Properties predicted by machine learning for known or invented materials.

With ML-r2SCAN+rVV10 with HSE06 band edges, we obtain for Nb on Zr's site in ZrSe2 (space group R3m) (in the growth that favours it most) (remark: further charges may be stable) a formation energy with Fermi level in mid gap of 0.53 eV.

Calculations on the S_F defect in rhombohedral dysprosium oxyfluoride (in the growth that favours it most) with ML-r2SCAN with HSE06 band edges (remark: further charges may be stable) yield a formation energy with Fermi level in mid gap of 2.53 eV.

Calculations on the V_N defect in Ba3NF3 (space group R-3m, No. 166) (in the growth that favours it most) with ML-r2SCAN with HSE06 band edges (remark: further charges may be stable) yield a formation energy with Fermi level in mid gap of -0.06 eV.

Calculations on the Zn_Sb defect in stibiotantalite (TaSbO4) with an ML model of the study of a defect (r2SCAN, against HSE06's band edges, with one trapped carrier's self-interaction removed) (remark: further charges may be stable) yield a defect's formation energy in mid-gap, under the growth that favours it of 0.90 eV.

Calculations on C on S's site in KNdS2 (space group R-3m) (in the growth that favours it most) with ML-r2SCAN+rVV10 with HSE06 band edges (remark: further charges may be stable) yield a formation energy with Fermi level in mid gap of 3.43 eV.

With ML-r2SCAN with HSE06 band edges, we obtain for the Cu_Sr defect in strontium zinc sulfide (Sr2ZnS3) (space group Pnma, No. 62) (in the growth that favours it most) (remark: further charges may be stable) a formation energy with Fermi level in mid gap of 0.81 eV.

Calculations on the H_i defect in barium tin oxide (BaSn3O4) (space group P-62c, No. 190) with an ML model of the study of a defect (r2SCAN, against HSE06's band edges) (remark: further charges may be stable) yield a defect's formation energy in mid-gap, under the growth that favours it of 1.34 eV.

With ML-r2SCAN+rVV10 with HSE06 band edges, we obtain for the Sn_Bi defect in bismuth tungsten oxide (Bi6WO12) (space group R-3, No. 148) (in the growth that favours it most) (remark: further charges may be stable) a formation energy with Fermi level in mid gap of 1.13 eV.